Estimated by a model fitted to DFT

ML-estimated r2SCAN+rVV10 predicts that Fm-3m ThN(110) on Im-3m Mo(110) has a work of separation of 3.12 J/m².

ML-estimated r2SCAN+rVV10 gives P21/c Pb2O3(10-2) on Cmc21 Gd3GaO6(110) a work of separation of 1.81 J/m².

ML-estimated r2SCAN+rVV10 gives Pnma TiSi(001) on F-43m BN(110) (remark: this method failed a lab check: work of separation) a work of separation of 1.42 J/m².

ML-estimated r2SCAN+rVV10 gives Pb(111)/BAs(111)A (remark: this method failed a lab check: work of separation) a work of separation of 1.34 J/m².

ML-estimated r2SCAN+rVV10 predicts that P63/mcm Hf5Si3(10-10) on P63/mmc Mg(0001) has a work of separation of 2.41 J/m².

ML-estimated r2SCAN+rVV10 predicts that cubic C(111)/Ag₅SbS₄(010) has a work of separation of 2.24 J/m².

ML-estimated r2SCAN+rVV10 gives CoGa(111)/Pd₂Ge(101̄0) a work of separation of 3.54 J/m².

ML-estimated r2SCAN+rVV10 gives Fm-3m LaH2(111) on F-43m InP(111)A (remark: this method failed a lab check: work of separation) a work of separation of 1.6 J/m².

ML-estimated r2SCAN+rVV10 gives YH₂(111)/AcH₂(111) a work of separation of 0.79 J/m².

ML-estimated r2SCAN+rVV10 gives K₂Te(110)/Cu₂ZnSiTe₄(001) a work of separation of 0.44 J/m².

ML-estimated r2SCAN+rVV10 gives Ti₂N(210)/CaCN₂(011̄2) (remark: this method failed a lab check: work of separation) a work of separation of 1.2 J/m².

ML-estimated r2SCAN+rVV10 predicts that Cu(001) on a BaO-terminated cubic perovskite-type BaTiO₃(001) substrate (remark: this method failed a lab check: a work of adhesion's change between two substrates) has a work of separation of 0.68 J/m².

ML-estimated r2SCAN+rVV10 gives Pm-3m ZrRh3(111) on Pm-3m ZrIr3(111) a work of separation of 5.62 J/m².

ML-estimated r2SCAN+rVV10 gives CuRhO₂(011̄2)/AuBr(001) a work of separation of 0.47 J/m².

ML-estimated r2SCAN+rVV10 gives RuAl(110) on a rutile-type ZnF₂(100) substrate (remark: this method has passed no lab check, and failed one on pairs that react) a work of separation of 0.94 J/m².

ML-estimated r2SCAN+rVV10 gives Nb₆C₅(111̄)/ErSb(100) a work of separation of 2.02 J/m².

ML-estimated r2SCAN+rVV10 gives Sb₂Te₂Se(0001)/ZrCoBi(110) a work of separation of 0.91 J/m².

ML-estimated r2SCAN+rVV10 predicts that YCu₅(101̄0)/AuZn(110) has a work of separation of 2.78 J/m².

ML-estimated r2SCAN+rVV10 predicts that NaScO₂(0001)/TbVO₄(100) has a work of separation of 0.67 J/m².

ML-estimated r2SCAN+rVV10 predicts that P6/mmm CoSn(10-10) on Fm-3m TiC(100) has a work of separation of 2.22 J/m².

ML-estimated r2SCAN+rVV10 predicts that SrIn₂P₂(101̄0)/TlBiS₂(101̄4) has a work of separation of 0.64 J/m².

ML-estimated r2SCAN+rVV10 predicts that ZrRu(111)/TiC(100) has a work of separation of 3.11 J/m².

ML-estimated r2SCAN+rVV10 gives Be(0001)/LaMg₃(100) a work of separation of 2.26 J/m².

ML-estimated r2SCAN+rVV10 gives RbH(110)/Sr₃SiO(010) a work of separation of 0.65 J/m².